ML-r2SCAN meta-GGA predicts that amorphous Zn0.46In0.41Al0.13O1.27 (remark: a learned potential made the glass) has an ε(0) of 13.7. ML-r2SCAN meta-GGA gives amorphous Ga38S62 (remark: a learned potential made the glass) an ε(0) of 9.8. ML-r2SCAN meta-GGA gives amorphous silicon lanthanum strontium lithium oxynitride (Si0.39La0.28Sr0.17Li0.16O0.666N0.523) (remark: a learned potential made the glass) an ε(0) of 15.6. ML-r2SCAN meta-GGA predicts that amorphous Bi57Hf24Mo19 oxide (remark: a learned potential made the glass) has an ε(0) of 22.9.